Formula & Space group & Method & Universal anisotropic index \\
\hline
Cd2 F14 Ir2 Sr1 & Pna2$_1$ & ML-r2SCAN meta-GGA & 0.5 \\
KSrAg12F24 & R-3 & ML-r2SCAN meta-GGA & 0.3 \\